Machine-learning estimates, not calculations

surrogate HSE gives the complex formed by interstitial O and P incorporated on the Hf sublattice (O_i–P_Hf) in m-hafnium oxide an Eb (isolated defects minus complex) for P_Hf• + O_i′′ ⇌ (P_Hf–O_i)′ of 1.37 eV.